Machine-learning estimates, not calculations

Q: What does surrogate r2SCAN+rVV10 give for Cmcm Pd3Te2(010) on Pnma BaH2(100) (remark: this method failed a lab check: work of separation)?
A: The work of separation is 1.47 J m⁻².